Machine-learning estimates for materials that may not exist (not first-principles results).

La2MnSe4 (Fd-3m, #227) / ML-r2SCAN+rVV10 / highest zone-centre LO frequency 225 cm^-1
CsS4Sb2P (P4/mmm, #123) / ML-r2SCAN + spin-orbit coupling / spin-splitting coefficient α for conduction electrons 0.0000 eV Å
Na3LaP2Se6 (C2/m, #12) / ML-r2SCAN+rVV10 / electron density-of-states effective mass 1.56 m0
Hf2Zr3S10 (P63mc, #186) / ML-r2SCAN+rVV10 shifted to the HSE06 gap / n⊥c (λ = 589 nm) 3.43
AlSiNbO6 (P31m, #157) / ML-r2SCAN + spin-orbit coupling / spin-splitting coefficient α for conduction electrons 0.0562 eV Å
CoNiMoRh (P1, #1) / ML-r2SCAN / density of states at the Fermi level 0.73 per eV per atom
Th5Si3S (P63/mcm, #193) / ML-r2SCAN / Pugh's ratio B/G 1.86
Be2Cd2Ge3Sb4Te7 (P-4m2), Be on Cd's site, in the growth that favours it most / ML-r2SCAN with HSE06 band edges (remark: further charges may be stable) / defect formation energy ΔHD,q (q = +2, EF = EV) 1.18 eV
AgScS2 (I-42d) / ML-r2SCAN / mn* parallel to the (001) plane 1.02 m0
SbGaCr2Te6 (P-1, #2) / ML-r2SCAN / logarithmic derivative of the magnetic moment with respect to volume 0.42
RbAcPdO3 (C2/m, #12) / ML-r2SCAN / energy separation between the two highest valence bands 0.016 eV
PrCrFe2As3 (I4/mmm, #139) / ML-r2SCAN / L* 73.5